Machine-learning estimates (not first-principles results):

Task: estimate the ML-r2SCAN result for rhombohedral Mn3Cr(PO4)6 in R3, #146.
Answer: electron effective mass along c 7.0 m_e

Task: estimate the ML-r2SCAN+rVV10 result for monoclinic C10H10Al2O8Se2 in P21/c, #14.
Answer: electron effective mass along c 3.9 m_e

Q: What does ML-r2SCAN+rVV10 give for orthorhombic CsRbNiAsP in Cmcm, #63?
A: The electron effective mass along c is 0.59 m_e.

Q: What does ML-r2SCAN give for orthorhombic C5H3N3 in P212121, #19?
A: The electron effective mass along c is 8.3 m_e.

Task: estimate the ML-r2SCAN+U result for trigonal MgCrRu2O8 in P-3m1, #164.
Answer: electron effective mass along c 12.6 m_e

Q: What does ML-r2SCAN+rVV10 give for rhombohedral Rb4CeNp3O8 in R-3m, #166?
A: The electron effective mass along c is 0.87 m_e.

Q: What does ML-r2SCAN give for monoclinic Ba4Ge3TiO12 in P21, #4?
A: The electron effective mass along c is 2.82 m_e.

Q: What does ML-r2SCAN give for Li2PbZrO4 in Pmn21?
A: The electron effective mass along c is 0.72 m_e.

Q: What does ML-r2SCAN give for monoclinic Ca6Si2O in P21/c, #14?
A: The electron effective mass along c is 0.48 m_e.

Q: What does ML-r2SCAN+U give for trigonal BiMgVCl6 in P-31c, #163?
A: The electron effective mass along c is 1.90 m_e.

Task: estimate the ML-r2SCAN+rVV10 result for rhombohedral SnBi6Te10 in R-3m, #166.
Answer: electron effective mass along c 1.22 m_e

Task: estimate the ML-r2SCAN result for orthorhombic La2OS2 in Ibam, #72.
Answer: electron effective mass along c 0.46 m_e

Task: estimate the ML-r2SCAN+rVV10 result for rhombohedral BiCd2SbI4 in R3m, #160.
Answer: electron effective mass along c 0.50 m_e

Q: What does ML-r2SCAN give for orthorhombic SrMgV2O7 in Pmmn, #59?
A: The electron effective mass along c is 9.7 m_e.

Q: What does ML-r2SCAN give for orthorhombic NaS3 (disodium hexasulfide) in Imm2, #44?
A: The electron effective mass along c is 1.56 m_e.

Task: estimate the ML-r2SCAN+U result for orthorhombic LiIrMnO3 in Cmcm, #63.
Answer: electron effective mass along c 1.38 m_e

Task: estimate the ML-r2SCAN result for monoclinic BiInO3 (bismuth indate) in C2/c, #15.
Answer: electron effective mass along c 0.61 m_e

Task: estimate the ML-r2SCAN result for tetragonal KTlMgF4 in I4mm, #107.
Answer: electron effective mass along c 4.3 m_e

Task: estimate the ML-r2SCAN result for orthorhombic Sc3NS3 in Pnma, #62.
Answer: electron effective mass along c 1.40 m_e

Task: estimate the ML-r2SCAN+rVV10 result for tetragonal TlRbCaCl4 in I4mm, #107.
Answer: electron effective mass along c 2.21 m_e

Task: estimate the ML-r2SCAN result for tetragonal Sr4CaZr5O15 in P4/mmm, #123.
Answer: electron effective mass along c 0.88 m_e

Q: What does ML-r2SCAN+U give for orthorhombic La8NbV7O24 in Pmn21, #31?
A: The electron effective mass along c is 5.4 m_e.

Task: estimate the ML-r2SCAN+rVV10 result for trigonal FrGeSbBr6 in P312, #149.
Answer: electron effective mass along c 0.92 m_e

Q: What does ML-r2SCAN give for LaCr6Cu3O24 in P-1?
A: The electron effective mass along c is 12.6 m_e.